monoclinic AgInTeSe [Cc, #9], Eu dopant on an Ag site / ML-HSE06 (remark: further charges may be stable) / (1+/0) level relative to the valence band maximum: 0.90 eV
monoclinic Cu₂B₂SeS₃ [C2, #5], Mg dopant on a Cu site / ML-r2SCAN with HSE06 band edges (remark: further charges may be stable) / (1+/0) level relative to the valence band maximum: 2.46 eV
trigonal Ca₃SeS₂ [P-3m1, #164], Sc dopant on a S site / ML-r2SCAN with HSE06 band edges (remark: further charges may be stable) / (1+/0) level relative to the valence band maximum: 2.09 eV
orthorhombic CaC₂O₄ (calcium oxalate) [Pmna, #53], N dopant on an O site / ML-HSE06 (remark: further charges may be stable) / (1+/0) level relative to the valence band maximum: 2.53 eV
orthorhombic ZnSiN₂ (zinc silicon nitride) [Pna2₁, #33], N on the Si site / ML-HSE06 (remark: further charges may be stable) / (1+/0) level relative to the valence band maximum: 2.23 eV
tetragonal BaZnF₄ (barium zinc fluoride) [I4₁/a, #88], F self-interstitial / ML-HSE06 (remark: further charges may be stable) / (1+/0) level relative to the valence band maximum: 0.60 eV
La2PbAt2 [P-3m1], Pb vacancy / ML-HSE06 (remark: further charges may be stable) / (1+/0) level relative to the valence band maximum: 0.61 eV
Bi4Se3S3 [Pmc21], I on Se's site / ML-DD-RSH-CAM (remark: further charges may be stable) / (1+/0) level relative to the valence band maximum: 1.63 eV
tetragonal AgMg₂InS₄ [I-42m, #121], In on the Mg site / ML-DD-RSH-CAM (remark: further charges may be stable) / (1+/0) level relative to the valence band maximum: 3.41 eV
orthorhombic scandium molybdate, F dopant on an O site / ML-r2SCAN with HSE06 band edges (remark: further charges may be stable) / (1+/0) level relative to the valence band maximum: 4.07 eV
tetragonal Mg₂CdZnS₄ [I-42m, #121], Cu dopant on a Mg site / ML-HSE06 (remark: further charges may be stable) / (1+/0) level relative to the valence band maximum: 0.14 eV
monoclinic V₂O₃(SeO₃)₂ [P2₁/c, #14], Li interstitial / ML-HSE06 (remark: further charges may be stable) / (1+/0) level relative to the valence band maximum: 2.40 eV
tetragonal DyBi₂O₄I [P4/mmm, #123], Cu dopant on a Dy site / ML-r2SCAN with HSE06 band edges (remark: further charges may be stable; 4f levels left out) / (1+/0) level relative to the valence band maximum: 0.01 eV
orthorhombic Li₃VO₄ (lithium orthovanadate) [Pmn2₁, #31], O self-interstitial / ML-r2SCAN with HSE06 band edges (remark: further charges may be stable) / (1+/0) level relative to the valence band maximum: 1.28 eV
tetragonal In₂GaP₃ [I-4m2, #119], vacant P site / ML-HSE06 (remark: further charges may be stable) / (1+/0) level relative to the valence band maximum: 1.06 eV
rhombohedral MgAl₂Se₄ [R-3m, #166], Ag dopant on a Mg site / ML-DD-RSH-CAM (remark: further charges may be stable) / (1+/0) level relative to the valence band maximum: 0.28 eV